crystal & space group & method & remark & result \\
\hline
NaBaHfSbO6 & P-1 & ML-r2SCAN & - & electronic dielectric permittivity ε$_{el}$ (r2SCAN meta-GGA) 3.9 \\
Mg2In2O7 & Fd-3m & ML-r2SCAN+U & - & shear elastic modulus 59 GPa \\
KSb$_{0.5}$Ta$_{0.5}$O$_{3}$/Sr$_{0.5}$Pb$_{0.5}$Sn$_{0.5}$Ti$_{0.5}$O$_{3}$ heterojunction on a (001) Sr$_{0.5}$Pb$_{0.5}$Ti$_{0.75}$Ge$_{0.25}$O$_{3}$ substrate & - & an ML model of a dielectric-dependent hybrid + SOC & this method failed a lab check & band offset VBM(KTa$_{0.5}$Sb$_{0.5}$O$_{3}$) − VBM(Sr$_{0.5}$Pb$_{0.5}$Sn$_{0.5}$Ti$_{0.5}$O$_{3}$) -1.4 eV \\
AgInZrS$_{4}$ & Imma & ML-HSE06 with spin-orbit coupling where it matters, averaged at 300 K, over all directions & - & avg. m$_{h}$* at the HSE06 level 0.8 m₀ \\
C$_{2}$ON$_{2}$ & Pbcn & ML-r2SCAN & - & isotropic average of the lattice thermal conductivity tensor at 300 K without isotopic disorder (phonon Boltzmann equation, r2SCAN meta-GGA) 122 W/(m·K) \\
Fr$_{2}$SrTaO$_{3}$F$_{3}$ & R3m & ML-r2SCAN & - & shear elastic modulus 26 GPa \\
amorphous Ti43Ta38Nb19 oxide & - & ML-r2SCAN & a learned potential made the glass & dielectric constant κ (static) 24 \\
Rb$_{13}$Fe$_{17}$O$_{32}$ & I$\bar{4}$ & ML-r2SCAN+U and HSE06 & - & static ε$_{r}$ 10 \\